# Learned estimates of DFT results for real and hypothetical materials (not first-principles results)

[ML-r²SCAN + SOC] rubidium thorium molybdenum oxide (Rb2ThMoO6) (Fm-3m): CB spin-splitting coefficient α = 0.0000 eV Å
[ML-DFT-r2SCAN] Zn-Ir-Sn compound Zn5Ir4Sn (C2/m): intensity reflection coefficient at 633 nm = 58.0 %
[ML-DFT-r2SCAN] Hf2CuSi (P4/mmm): hyperbolic spectral bandwidth Δ(ħω) = 0.000 eV
[ML-DFT-r2SCAN] Co4InAlC2 (P-6m2): imaginary dielectric function ε2 (interband only) at 5 eV = 13.0